According to ML-r²SCAN, Lu2ZnGe3SeS9 [P1] has a highest longitudinal phonon frequency at gamma of 441 cm-1. At the ML-r2SCAN+U level, MgRuV(PO4)2F2 [P-1] shows a highest longitudinal phonon frequency at gamma of 1189 cm-1. At the ML-r2SCAN+U level, LiFe3(SO4)2(OH)6 [C2] shows a highest longitudinal phonon frequency at gamma of 3716 cm-1. According to ML-r²SCAN, caesium azide (CsN3) [I4/mcm] has a highest longitudinal phonon frequency at gamma of 2107 cm-1. At the ML-r²SCAN level, K2ZrV2ZnSe11S3 [P2] shows a highest longitudinal phonon frequency at gamma of 415 cm-1. At the ML-r²SCAN level, GdIn(AlO3)2 [R-3m] shows a highest longitudinal phonon frequency at gamma of 814 cm-1. According to ML-r2SCAN+rVV10, Y2MnSe4 [P1] has a highest longitudinal phonon frequency at gamma of 251 cm-1. According to ML-r²SCAN, Hg2Nb2O7 pyrochlore has a highest longitudinal phonon frequency at gamma of 825 cm-1. According to ML-r²SCAN, HfAs2O5 [C2/c] has a highest longitudinal phonon frequency at gamma of 891 cm-1. According to ML-r2SCAN+U, Sr4Zn3O7(BO3) [P21/m] has a highest longitudinal phonon frequency at gamma of 1356 cm-1. According to ML-r²SCAN, LiRhS2 [R-3m] has a highest longitudinal phonon frequency at gamma of 377 cm-1. According to ML-r2SCAN+U, Ba3FeO4 [P21/m] has a highest longitudinal phonon frequency at gamma of 624 cm-1. At the ML-r²SCAN level, NaCaB3S6 [Cc] shows a highest longitudinal phonon frequency at gamma of 961 cm-1. According to ML-r²SCAN, SrCdAg2Ge4S8 [I-42m] has a highest longitudinal phonon frequency at gamma of 387 cm-1. At the ML-r2SCAN+U+rVV10 level, RbLiPuCl6 [P-31c] shows a highest longitudinal phonon frequency at gamma of 334 cm-1. According to ML-r²SCAN, Ca4AlCuHg2O8 [P4/mmm] has a highest longitudinal phonon frequency at gamma of 790 cm-1. According to ML-r2SCAN+rVV10, SrMg2N2 [I4/mmm] has a highest longitudinal phonon frequency at gamma of 651 cm-1. At the ML-r²SCAN level, K4TiO4 [P-1] shows a highest longitudinal phonon frequency at gamma of 783 cm-1. At the ML-r2SCAN+rVV10 level, Sr3SeS2 [P-3m1] shows a highest longitudinal phonon frequency at gamma of 279 cm-1. According to ML-r2SCAN+U, YMnO3 [Pnma] has a highest longitudinal phonon frequency at gamma of 654 cm-1. According to ML-r2SCAN+U+rVV10, Sr3Fe2O5Cl2 [Cc] has a highest longitudinal phonon frequency at gamma of 753 cm-1. At the ML-r²SCAN level, InCr5S8 [P1] shows a highest longitudinal phonon frequency at gamma of 390 cm-1. At the ML-r2SCAN+rVV10 level, Ag2MgSiTeSe3 [P1] shows a highest longitudinal phonon frequency at gamma of 420 cm-1. At the ML-r2SCAN+rVV10 level, phosphorus(V) bromide (PBr5) [Pbcm] shows a highest longitudinal phonon frequency at gamma of 485 cm-1. According to ML-r²SCAN, Sr7Sn(BO3)6 [R-3] has a highest longitudinal phonon frequency at gamma of 1376 cm-1. At the ML-r²SCAN level, BaCaOS [Cmc21] shows a highest longitudinal phonon frequency at gamma of 490 cm-1. According to ML-r²SCAN, CsClF4 [Immm] has a highest longitudinal phonon frequency at gamma of 621 cm-1. At the ML-r²SCAN level, AgVO4 [P-1] shows a highest longitudinal phonon frequency at gamma of 969 cm-1. At the ML-r²SCAN level, SrSn4(PO4)6 [R-3] shows a highest longitudinal phonon frequency at gamma of 1249 cm-1. At the ML-r²SCAN level, NiMgGe2O6 [P21/c] shows a highest longitudinal phonon frequency at gamma of 884 cm-1. At the ML-r²SCAN level, barium orthoplumbate (Ba2PbO4) [I4/mmm] shows a highest longitudinal phonon frequency at gamma of 614 cm-1. At the ML-r²SCAN level, Y2ScFeO6 [P21/c] shows a highest longitudinal phonon frequency at gamma of 679 cm-1.